formula, space group, case, method, remark, result
YCuO2 (10-10)/InSb (100), -, -, ML-r2SCAN+rVV10 with HSE06 band edges, -, hole barrier from YCuO2 into InSb -2.1 eV
Cu3Au (111)/ZrO2 (001) (tetragonal zirconia type) interface, -, -, ML-r2SCAN+rVV10, this method failed a lab check, W_sep 0.8 J/m²
tetragonal SrPt3Mg, P4mm, -, ML-r²SCAN, -, intraband plasma energy at the r2SCAN level 3.9 eV
cubic InIrAs, F-43m, (311) surface plane, ML-r²SCAN, -, work function 4.4 eV
MgNi4In, F-43m, (100) surface, an ML model of the study of adsorption in HSE06+D4 (starting from r2SCAN's structures), -, ΔE_ads(CO) at the HSE06-D4 level -2.2 eV
orthorhombic PtCr2O4, Immm, -, ML-r2SCAN+rVV10, -, shear modulus 77 GPa
Tl (0001)/orthorhombic perovskite-structured LaGaO3 (120) interface, -, -, ML-r2SCAN+rVV10, this method failed a lab check, W_sep 0.5 J/m²
β-Ga1.5Al0.5O3/β-Al0.5In0.25Ga1.25O3 interface (substrate: β-In0.5Ga1.5O3(010)), -, -, an ML model of a dielectric-dependent hybrid with spin–orbit coupling, this method failed a lab check, electron barrier from β-Al0.5Ga1.5O3 into β-Al0.5In0.25Ga1.25O3 -0.2 eV
tetragonal CuAlGeTe4, I-4, carriers: holes, "ML-HSE06 with spin-orbit coupling where it matters, averaged at 300 K, over all directions", -, average hole effective mass (HSE06) 0.4 mₑ
Cu (100)/1L-SnS2 junction, -, -, ML-r2SCAN+rVV10 with HSE06 band edges, this method failed a lab check, φ_Bn 0.5 eV
amorphous Ga27Ge7Te43Se23, -, -, ML-r2SCAN+rVV10, a learned potential made the glass, elastic modulus (E) 26 GPa
monoclinic Zn2TeSe, Cm, "substitutional N on the Se site, at the allowed chemical potentials that minimize its formation energy", ML-r2SCAN+rVV10 with HSE06 band edges, further charges may be stable, formation energy with the Fermi level at midgap 1.4 eV